Values estimated by a neural network (not first-principles results):

| Crystal | Symmetry | System | Functional | Remark | E_form (EF at midgap) [eV] |
|---|---|---|---|---|---|
| OsK₃H₇ | Fmm2, No. 42 | H-site vacancy (VH), growth conditions most conducive to defect formation | ML-r2SCAN with HSE06 band edges | further charges may be stable | 0.51 |